Zn6Ga3CuAg2 in P-6m2 | ML-DFT (r2SCAN) | compression modulus: 90 GPa
Pd₉In₂Bi in P4/mmm, #123 | ML-DFT (r2SCAN) | compression modulus: 155 GPa